Machine-learning estimates, not calculations

SiC, Ta_Si bound to a nearest-neighbour Si vacancy, q = +1, 3C; ML-estimated r2SCAN; migration barrier: 5.42 eV